Surrogate-model predictions

formula  space group  system  theory  remark  result
4H-SiC  -  C on Si's site next to Mo on C's site  surrogate HSE06  shallow levels aren't counted  ε(0/-1) referenced to the valence band edge 3 eV
diamond cubic Si  Fd-3m  interstitial Co next to interstitial Cr  ML-estimated HSE06  shallow levels aren't counted  +2/+1 thermodynamic level (from VBM) 0.43 eV
monoclinic HfO2  -  P on the Hf sublattice immediately neighbouring a single Sr atom replacing Hf  ML-HSE06  shallow levels aren't counted  ε(-1/-3) above the valence band maximum 4.56 eV
InGaZnO4  P2/m  Be on Ga's site next to a vacancy of Zn, an ordered alloy  ML-predicted HSE06  shallow levels aren't counted  (+1/0) level measured from the valence band maximum 0.88 eV
α-Al2O3  -  complex of interstitial H and a N interstitial  ML-predicted HSE06  shallow levels aren't counted  (+3/+2) level measured from the valence band maximum 0.91 eV
diamond  -  Bi_C-Ni_i pair  ML-HSE06  shallow levels aren't counted  transition level for +1/0 relative to the VBM 2.61 eV
wurtzite AlN  P63mc  complex of C replacing a N atom and a Sn_Al substitution  ML-predicted HSE06  shallow levels aren't counted  +1/0 level relative to the VBM 0.91 eV
β-Ga2O3  -  C_Ga-Zn_Ga pair  estimated HSE06  shallow levels aren't counted  transition level above valence band (+2/+1) 0.47 eV